Read every value below as a machine-learned estimate of what the stated method would give, not as a calculation or measurement. Some random noise has been added.

In surrogate HSE06, the binding energy (isolated defects minus complex) for neutral defects associated with Se on O's site next to interstitial vanadium in HfSiO4 (I41/amd) is about 0.7 eV.
The surrogate HSE06 result for the binding energy for neutral pair from neutral constituents (positive if bound) of a vacancy of Hf next to W on Hf's site in HfO2 (Pca21) is about 2.53 eV.
For Ti at the B position neighboring an interstitial Ru atom (Ti<sub>B</sub>–Ru<sub>i</sub>) in cubic boron monoarsenide (F-43m), the surrogate HSE06 association energy (> 0 is attractive) for neutral pair from neutral constituents is about 2.7 eV.
Modelling a N_P-Vac_P pair in zinc-blende gallium phosphide with surrogate HSE06, one finds that the binding energy (positive if they attract) (between neutral defects) is 0.7 eV.
